Estimates for ideal, clean interfaces

{"formula": "Be(0001)/SrO-terminated SrTiO₃(001) interface", "xc": "ML-estimated r2SCAN+rVV10", "remark": "this method failed a lab check: a work of adhesion's change between two substrates", "work of separation (WoS) [J m⁻²]": 1.04}
{"formula": "rhombohedral Y₂C(10-14) with an orthorhombic Pt₂Ge₃(100) overlayer", "xc": "ML-estimated r2SCAN+rVV10", "work of interfacial separation [J m⁻²]": 2.92}